Estimates from a network trained on simulations for materials that may not exist

Hf diffusion via vacancies in PdHfAs [P6$_{3}$/mmc, no. 194] (path: the easiest) was studied in ML-r2SCAN on a learned potential's paths, where its diffusion barrier equals 2.20 eV.
Mn diffusion via vacancies in NiMn$_{3}$ [Pm$\bar{3}$n, no. 223] (path: the easiest) was studied in ML-r2SCAN on a learned potential's paths, where its diffusion barrier equals 0.70 eV.
La migration by the vacancy mechanism in La2InSb9O27 [P-1] (charge: 3, path: the easiest) was studied in ML-HSE06 on a learned potential's paths, where its diffusion barrier equals 3.41 eV.
C$_{\mathrm{i}}$ migration in Mo$_{2}$V$_{8}$LiC$_{14}$ [P3m1, no. 156] (path: the easiest) was studied in ML-r2SCAN on a learned potential's paths, where its diffusion barrier equals 0.90 eV.
Te$_{\mathrm{i}}$ migration in ZnCu$_{2}$SiTe$_{4}$ [Pmn2$_{1}$, no. 31] (path: the easiest) was studied in ML-HSE06 on a learned potential's paths, where its diffusion barrier equals 0.32 eV.
Within ML-r2SCAN on a learned potential's paths, In$_{\mathrm{i}}$ migration in In$_{2}$MgY [P4/mmm, no. 123] (path: the easiest) is found to have a diffusion barrier of 0.27 eV.
Ba migration by the interstitial mechanism in Ba2Hf2Zr3O12 [P21/m] (charge: 2, path: the easiest) was studied in ML-HSE06 on a learned potential's paths, where its diffusion barrier equals 1.78 eV.
Cr diffusion via vacancies in A15 Cr$_{3}$Ge (path: the easiest) was studied in ML-r2SCAN on a learned potential's paths, where its diffusion barrier equals 1.01 eV.
Within ML-r2SCAN on a learned potential's paths, Ge migration by the vacancy mechanism in NbGe [P-6m2] (path: the easiest) is found to have a diffusion barrier of 0.67 eV.
Within ML-r2SCAN on a learned potential's paths, P diffusion via vacancies in ordered Ga$_{0.25}$Al$_{0.75}$P [Cm, no. 8] (ion charge: -3, path: the easiest) is found to have a diffusion barrier of 1.96 eV.
Ti$_{\mathrm{i}}$ migration in Ti$_{6}$Bi$_{7}$YO$_{24}$ [P1, no. 1] (ion charge: 2, path: the easiest) was studied in ML-r2SCAN on a learned potential's paths, where its diffusion barrier equals 1.52 eV.
Cu diffusion via vacancies in TaCu$_{3}$TeSe$_{3}$ [R3m, no. 160] (ion charge: 1, path: the easiest) was studied in ML-HSE06 on a learned potential's paths, where its diffusion barrier equals 1.03 eV.
Within ML-HSE06 on a learned potential's paths, O migration by the vacancy mechanism in Zr2GeO6 [P-1] (charge: -2, path: the easiest) is found to have a diffusion barrier of 0.66 eV.
Within ML-r2SCAN on a learned potential's paths, Co diffusion via vacancies in Nb$_{2}$CoCa$_{3}$O$_{9}$ [P2$_{1}$/c, no. 14] (ion charge: 2, path: the easiest) is found to have a diffusion barrier of 1.74 eV.
Within ML-HSE06 on a learned potential's paths, In diffusion via vacancies in In$_{4}$Y$_{2}$SeS$_{5}$ [P4$_{2}$/m, no. 84] (ion charge: 1, path: the easiest) is found to have a diffusion barrier of 0.70 eV.
Mg diffusion via vacancies in TiMgCaO$_{4}$ [C2/m, no. 12] (ion charge: 2, path: the easiest) was studied in ML-HSE06 on a learned potential's paths, where its diffusion barrier equals 0.96 eV.
Ga$_{\mathrm{i}}$ migration in Ga$_{10}$NiMg$_{2}$ [I4/mmm, no. 139] (path: the easiest) was studied in ML-r2SCAN on a learned potential's paths, where its diffusion barrier equals 0.31 eV.
Mn$_{\mathrm{i}}$ migration in AlAuMn [P4/mmm, no. 123] (path: the easiest) was studied in ML-r2SCAN on a learned potential's paths, where its diffusion barrier equals 0.49 eV.
Ca diffusion via vacancies in NiMg$_{14}$CaO$_{16}$ [P4/mmm, no. 123] (ion charge: 1, path: the easiest) was studied in ML-r2SCAN on a learned potential's paths, where its diffusion barrier equals 2.26 eV.
Within ML-r2SCAN on a learned potential's paths, Mo$_{\mathrm{i}}$ migration in MoNb$_{5}$ [C2/m, no. 12] (path: the easiest) is found to have a diffusion barrier of 0.34 eV.
Te diffusion via vacancies in Te [P3$_{1}$21, no. 152] (path: the easiest) was studied in ML-HSE06 on a learned potential's paths, where its diffusion barrier equals 0.30 eV.
Ta diffusion via vacancies in TaGaBa$_{2}$O$_{6}$ [Fm$\bar{3}$m, no. 225] (ion charge: 2, path: the easiest) was studied in ML-r2SCAN on a learned potential's paths, where its diffusion barrier equals 4.05 eV.
O diffusion via vacancies in Si$_{24}$OSe$_{47}$ [P1, no. 1] (ion charge: -2, path: the easiest) was studied in ML-HSE06 on a learned potential's paths, where its diffusion barrier equals 1.61 eV.
Within ML-HSE06 on a learned potential's paths, Cl diffusion via vacancies in Ba$_{5}$Sb$_{3}$Cl [I4/mcm, no. 140] (ion charge: -1, path: the easiest) is found to have a diffusion barrier of 1.96 eV.
Within ML-HSE06 on a learned potential's paths, Np diffusion via vacancies in NpLiSe$_{2}$ [P$\bar{4}$3m, no. 215] (ion charge: 2, path: the easiest) is found to have a diffusion barrier of 1.63 eV.
Within ML-r2SCAN on a learned potential's paths, Te diffusion via vacancies in Te$_{3}$Ge [P$\bar{4}$m2, no. 115] (path: the easiest) is found to have a diffusion barrier of 0.42 eV.
Ag diffusion via vacancies in Ag$_{3}$PS$_{4}$ [P$\bar{4}$3n, no. 218] (ion charge: 1, path: the easiest) was studied in ML-r2SCAN on a learned potential's paths, where its diffusion barrier equals 0.18 eV.
Within ML-r2SCAN on a learned potential's paths, La diffusion via vacancies in LaGe$_{3}$S$_{2}$N$_{7}$ [P$\bar{4}$3m, no. 215] (ion charge: 3, path: the easiest) is found to have a diffusion barrier of 3.00 eV.
Within ML-HSE06 on a learned potential's paths, Se diffusion via vacancies in V$_{4}$MnSe$_{8}$ [I4/mmm, no. 139] (ion charge: -2, path: the easiest) is found to have a diffusion barrier of 1.12 eV.
Cu migration by the vacancy mechanism in CuAlO2 [P63] (charge: 1, path: the easiest) was studied in ML-r2SCAN on a learned potential's paths, where its diffusion barrier equals 0.77 eV.
Within ML-HSE06 on a learned potential's paths, Se$_{\mathrm{i}}$ migration in MnBaSe$_{2}$ [P$\bar{4}$m2, no. 115] (path: the easiest) is found to have a diffusion barrier of 0.44 eV.
Within ML-r2SCAN on a learned potential's paths, Co$_{\mathrm{i}}$ migration in Al$_{3}$CoTi$_{2}$ [R$\bar{3}$m, no. 166] (path: the easiest) is found to have a diffusion barrier of 0.85 eV.